ML-r2SCAN+rVV10 predicts that UTe2BrCl in P1 has a ΔHf of -1.24 eV/atom.
ML-r2SCAN+U gives V5Te4(BTe3)2 in P21212 a ΔHf of -0.36 eV/atom.
ML-r2SCAN meta-GGA predicts that Pd2AuAs6 in Pca21 has a ΔHf of -0.22 eV/atom.
ML-r2SCAN+rVV10 predicts that LiIrSn3Bi4 in P-43m has a ΔHf of 0.00 eV/atom.
ML-r2SCAN+rVV10 predicts that SnMo2O5 in Pmmm has a ΔHf of -1.79 eV/atom.
ML-r2SCAN+rVV10 gives Bi38Si33 in P-4m2 a ΔHf of 0.15 eV/atom.
ML-r2SCAN meta-GGA gives Y6Mo2WN9 in P4/mmm a ΔHf of -1.45 eV/atom.
ML-r2SCAN meta-GGA predicts that MgRuB in P6222 has a ΔHf of -0.26 eV/atom.
ML-r2SCAN meta-GGA predicts that Y2BiIrO8 in Cmmm has a ΔHf of -2.10 eV/atom.
ML-r2SCAN+rVV10 predicts that RbSrCdBr5 in C2/c has a ΔHf of -1.76 eV/atom.
ML-DFT (PBEsol) predicts that Sr21NbVAu10 in Pm has a ΔHf of -0.37 eV/atom.
ML-r2SCAN meta-GGA predicts that Y2AuIn2 in Amm2 has a ΔHf of -0.74 eV/atom.
ML-r2SCAN+rVV10 predicts that Rb3Ag2PdBr9 in P-3m1 has a ΔHf of -1.07 eV/atom.
ML-r2SCAN+rVV10 predicts that K6Na4Mg10In5Cl35 in I4/mmm has a ΔHf of -2.03 eV/atom.
ML-r2SCAN meta-GGA predicts that SrCoSbO5 in P63 has a ΔHf of -1.91 eV/atom.
ML-r2SCAN meta-GGA predicts that Dy3Co2Ga9 in Immm has a ΔHf of -0.55 eV/atom.